# Surrogate-model predictions for possibly hypothetical materials

| Crystal | Symmetry | System | Theory | Remark | Result |
|---|---|---|---|---|---|
| amorphous Al39W30Si20Mg11 oxide | - | - | ML-r²SCAN+rVV10 | a learned potential made the glass | gravimetric density 4.13 g cm⁻³ |
| bismuth(0001)–1L tin disulfide interface | - | - | ML-r²SCAN+rVV10 | - | unrelaxed work of separation W_sep 0.32 J/m2 |
| strontium manganese antimonide Sr2MnSb2 | #72 | - | ML-r²SCAN+rVV10 | without LO-TO splitting | highest-frequency Γ mode without LO–TO splitting 197 cm^-1 |
| Cd0.0625Mg0.9375Se0.5Te0.5/In0.125Al0.875As0.125Sb0.875 heterojunction (substrate: GaSb(001)) | - | - | ML-HSE06 + SOC | this method failed a lab check | CBM of In0.125Al0.875As0.125Sb0.875 relative to Cd0.0625Mg0.9375Se0.5Te0.5 0.13 eV |
| HfNBr | #166 | v_{Br} defect | ML-DD-RSH-CAM | further charges may be stable | (+1/0) donor level above the valence band 3.10 eV |
| intermetallic BaSrRhCu | #160 | - | ML-r²SCAN+rVV10 | - | bulk modulus B_0 24.5 GPa |
| CAl3 | #139 | Al–C antisite pair, charge: 0 | ML-r²SCAN | - | formation energy of a close antisite pair 3.87 eV |
| ScNi on CdZnTe2(001) | - | - | ML-r²SCAN | - | specific interface energy γ_i -0.18 J/m2 |
| intermetallic Sc5Pt4Hg | #123 | - | ML-r²SCAN | - | room-temperature resistivity 17.2 μΩ cm |
| SrCaYInTe4 | #10 | - | ML-GW (G0W0 from r²SCAN) | - | estimated band gap E_g 1.39 eV |
| Ba3P6O6N8 | #147 | Cu_{N} defect | ML-HSE | further charges may be stable | (0/−1) acceptor level above the valence band 3.13 eV |
| cerium indium telluride Ce2InTe | #63 | neutral v_{Te} defect, Te-rich | ML-r²SCAN | - | E_f 4.50 eV |
| amorphous Ga22S38Se14Te26 | - | - | ML-r²SCAN with HSE06's shift | a learned potential made the glass; this method failed a lab check | estimated Tauc bandgap E_g 0.87 eV |
| NaSnSb | P63mc | - | ML-HSE | - | optical permittivity ε_opt 11.7 |
| GaAs3O9 | R-3m | - | ML-r²SCAN+rVV10 | - | bulk modulus B_0 128 GPa |
| a-SiO2/(Te,Sc)O_x/a-HfO2 (Te:Sc = 75:25 in the interlayer) | - | - | ML-r²SCAN | a learned potential made the glass; this method failed a lab check; the HfO2 is largely crystalline | V_t shift -0.703 V |
| magnesium beryllium sulfide MgBe3S4 | #8 | - | ML-r²SCAN | - | bulk modulus B_0 83 GPa |
| intermetallic Al5In15Ir16Pt4 | #123 | - | ML-r²SCAN | - | heat of formation -0.45 eV atom⁻¹ |
| NdBi3 | I4/mmm | - | ML-r²SCAN+rVV10 | - | plasma frequency 6.03 eV |
| Y2GaBO6 | P21/c | - | ML-r²SCAN | - | total (electronic + ionic) dielectric constant 16.0 |
| sodium nickel platinum phosphide Na4NiPtP6 | #5 | - | ML-r²SCAN+U | - | estimated band gap E_g 0.48 eV |
| WO3 | P21/c | Mn on W's site | an ML model of the study of a defect (r²SCAN, against HSE06's band edges) | further charges may be stable | mid-gap defect formation energy in the most favourable chemical-potential limit 2.89 eV |
| Y2IrGa2 | C2/m | - | ML-r²SCAN | - | plasma frequency 2.83 eV |
| scandium aluminum telluride Sc5AlTe4 | #87 | (310) surface plane | ML-r²SCAN | - | surface energy 0.54 J/m2 |